These calculated values have been blurred a little, so none is exact.

[approximate HSE] The (-/2-) charge transition level below the CBM for a vacancy of N next to interstitial H in wurtzite AlN (P63mc) is about 0.82 eV.
If you need the [0 1 0] migration barrier for S migration by the vacancy mechanism in Al2O3 (C2/m, θ-phase, on O's site, paired with a vacancy of O, charge +2), approximate HSE gives about 2.17 eV.
The barrier height Φ_Bn for a film of HfNi2Si2 on GaN (10-10) (remark: this method failed its lab check), according to approximate r²SCAN with HSE06 band edges, is 0.60 eV.
The approximate r²SCAN lowest energy found relative to the nearest-neighbour configuration for defects 4.47 Å apart in charge state -3 for a lithium atom occupying a gallium lattice site paired with a beryllium atom occupying a gallium lattice site in beta-gallia is about -0.34 eV.
The pairing energy for neutral pair from neutral constituents (positive if bound) that approximate HSE assigns to oxygen in an interstitial position paired with substitutional phosphorus in diamond cubic elemental silicon is 0.19 eV.
Checked the approximate r²SCAN+rVV10 with HSE06 band edges valence band step from HfO2 to ScNbO4 for ScNbO4 (11-1)/monoclinic HfO2 (11-1) and got 0.35 eV.
Modelling As for Si in plane 2 (site 1, with 4 Si as neighbours) at a contact of amorphous Ti0.50Si0.50 on Si, sample 1 with approximate r²SCAN (VASP, relaxed), one finds that the change in n-type Schottky barrier height is about -0.04 eV.
The approximate r²SCAN value of the valence band step from Ge to GaAs for the interface between the GaAs film and the Ge(001) substrate is -0.67 eV.
The (+/0) charge transition level above the VBM that approximate PBE0 assigns to a nitrogen atom occupying an oxygen lattice site paired with a fluorine atom occupying an oxygen lattice site in c-indium sesquioxide is 1.75 eV.
For a system consisting of a fluorine atom occupying an oxygen lattice site paired with a carbon atom occupying an oxygen lattice site in hafnium zirconate (Pc, ordered alloy structure), the approximate r²SCAN metastable (4+/3+) charge transition level above the VBM is 1.9 eV.
Turning to the Al host with Ir solute at T = 850 K, the approximate r²SCAN GB segregation free energy amounts to -0.38 eV.
The value we adopt for the approximate r²SCAN+rVV10 with HSE06 band edges valence band step from BN to SrCO3 of SrCO3 (100)/hexagonal BN (0001) is -0.29 eV.
Approximate HSE06 with spin–orbit coupling | selenium replacing silicon at site 2 (surrounded by 2 Ti and 3 Si) in atomic plane 2 of sample 14 of an amorphous Ti0.50Si0.50 contact on silicon | segregation energy E_seg from the bulk | about -1.9 eV
Q: What is the approximate r²SCAN pairing energy for (Be_B–V_B)^3- from Be_B^- + V_B^2- (positive if bound) for Be on B's site next to a vacancy of B in h-BN (P63/mmc) (remark: Be_B–v_B(-3) may not be converged; Be_B–v_B can rearrange into a lower defect; v_B can rearrange into a lower defect)? A: about -0.9 eV.
For a system consisting of P3121 Te(10-10) on P3121 GeO2(10-11), the approximate r²SCAN+rVV10 with HSE06 band edges conduction band step from GeO2 to Te is about -1.0 eV.
